Neural-network predictions:

CuAu(101) on PtSi(011) (MnP structure) was studied in ML-r2SCAN+rVV10 (remark: this method failed a lab check), where its work of separation W_sep equals 2.41 J/m2.